# Machine-learning estimates for possibly hypothetical materials (not calculations)

When monolayer WSSe (S side down) on Ca2N is calculated with ML-r2SCAN+rVV10, the unrelaxed separation energy per unit area is 1.66 J/m^2. We ran ML-DFT (r2SCAN) on Mg3Au12Ga (P4/mmm) and found that its formation enthalpy is -0.29 eV per atom. When SiGe (50% Ge)/In0.0625Al0.625Ga0.3125As, coherently strained to (110)-oriented Ge is calculated with ML-HSE06+SOC (remark: this method failed a lab check), the conduction band step from Si0.5Ge0.5 to In0.0625Al0.625Ga0.3125As is 0.33 eV. We ran ML-r2SCAN and r2SCAN+rVV10 on CdMg2O3 (P1) and found that its low-frequency dielectric constant is 8.1. We ran ML-DFT (r2SCAN) on iridium containing dissolved gold at 600 kelvin and found that its intergranular segregation free energy is -0.70 eV. We ran ML-hybrid DFT (HSE06) on NaSnSiO4 (Pnma) and found that its formation enthalpy is -2.15 eV per atom. When CaLaSc2Zn2 (R-3m) is calculated with ML-DFT (r2SCAN), the free-carrier plasma frequency is 2.27 eV. When Ba0.5Sr0.5Hf0.5Ti0.5O3/AgNbO3, coherently strained to (001)-oriented SrTiO3 is calculated with an ML model of a dielectric-dependent hybrid+SOC (remark: this method failed a lab check), the valence band step from AgNbO3 to Ba0.5Sr0.5Hf0.5Ti0.5O3 is -1.00 eV. When BGaMn (001) (Cmcm) is calculated with ML-DFT (r2SCAN), the WF is 4.33 eV. We ran ML-DFT (r2SCAN) on B2K2LuO6Rb (I-43m) (remark: without LO-TO splitting) and found that its highest-frequency Γ mode without LO–TO splitting is 1303 1/cm. We ran ML-DFT (r2SCAN) on C2Hf2Ti (11-1) (C2/c) and found that its WF is 3.31 eV. When largely disordered Ni3Ir on amorphous Al2O3 with 4.5 O/nm² between them is calculated with ML-DFT (r2SCAN) (remark: a learned potential made the glass; this method failed a lab check), the Φm,eff is 5.67 eV. When ScCuGa4 (P4/mmm) is calculated with ML-DFT (r2SCAN), the ρ(300 K) is 14.9 micro-ohm cm. We ran ML-r2SCAN+rVV10 on a single Cd ↔ Hg site swap in CdHg3S5 (P1) (charge: 0) and found that its antisite pair formation energy (nearby sites) is -0.07 eV. When Cu3Ga3In2P2S6 (P-4m2) is calculated with ML-r2SCAN+rVV10, the formation enthalpy is -0.61 eV per atom. When the neutral platinum vacancy (V_Pt) in Au4PtTe3 (Cmmm) (Pt-rich limit) is calculated with ML-DFT (r2SCAN), the E_form is 1.00 eV. When Hf4Ir3 (R-3m) is calculated with ML-DFT (r2SCAN), the formation enthalpy is -0.90 eV per atom. When Ga on Er's site in Ba8ErMoClO10F4 (P21/c) (in the growth that favours it most) is calculated with ML-r2SCAN with HSE06 band edges (remark: further charges may be stable), the E_form (EF at midgap) is 0.88 eV. We ran ML-r2SCAN on a learned potential's paths on strontium diffusion via vacancies in In2O5Sr2 (Ima2) (ion charge: 2, path: the easiest) and found that its activation energy for migration is 1.60 eV. We ran an ML model of the study of adsorption in HSE06 (starting from r2SCAN+rVV10's structures) on the (131) surface of Rh5Zn3Ga2 (Cmmm) and found that its H adsorption energy (HSE06) is -0.72 eV. We ran ML-r2SCAN+rVV10 on LaTe5ThTl (R-3m) and found that its hole effective mass is 0.72 m_e. We ran ML-r2SCAN+rVV10 on Sn (001) (I41/amd) and found that its E_surf is 0.62 J/m^2. When CsZn2(LaO3)Cl2 (R32) is calculated with ML-hybrid DFT (HSE06), the high-frequency dielectric constant is 2.87. When the (0001) surface of Pt2InTe3 (P-3m1) is calculated with ML-DFT (r2SCAN), the E_surf is 0.21 J/m^2.